These notes report only estimates from a machine-learned model of what the named methods would give, not calculations or measurements. Some random noise has been added.

The ML-predicted hybrid DFT (HSE06) number for the E_bind (neutral pair from neutral constituents, > 0 is attractive) of Br on P's site next to interstitial Nb in zinc-blende GaP (F-43m) is 0.4 eV.
Method: ML-predicted hybrid DFT (HSE06); property: Eb (> 0 is attractive) for neutral defects; structure: a defect pair of a Fe interstitial defect and a vacancy on the S sublattice in tungstenite (WS2) (P6_3/mmc, #194); value: about 1.2 eV.
Result for bismuth incorporated on the oxygen sublattice complexed with phosphorus incorporated on the beryllium sublattice in wurtzite beryllia, ML-predicted hybrid DFT (HSE06) level, binding energy of the complex (positive if bound) for neutral pair from neutral constituents: 3.7 eV.
The ML-predicted hybrid DFT (HSE06) functional places the binding energy E_b (energy released on pairing) for neutral pair from neutral constituents for the Zn–Al complex (Zn(Ga)–Al(Ga)) in GaN at 0.86 eV.
For a single oxygen atom replacing Mo and one tantalum atom adsorbed on the sheet in adjacent positions in the 1L MoTe2 lattice, the neutral-pair binding energy (positive when the pair is more stable than its separate neutral parts) at the ML-predicted hybrid DFT (HSE06) level of theory is 3.4 eV.
ML-predicted hybrid DFT (HSE06) puts the binding energy (positive = bound) for neutral pair from neutral constituents for calcium-site vanadium complexed with a vacant fluorine site in cubic calcium difluoride at 0.4 eV.
The value we adopt for the ML-predicted hybrid DFT (HSE06) E_b for neutral pair from neutral constituents (energy released on pairing) of a pair made of interstitial Zr and In-site Al in bixbyite In2O3 (Ia-3) is 0.2 eV.
The ML-predicted hybrid DFT (HSE06) data give the pair binding energy (neutral pair from neutral constituents, positive = bound) for the complex formed by P substituting for O and vanadium in an interstitial position in alpha-Al2O3 (#167) as about 5.7 eV.
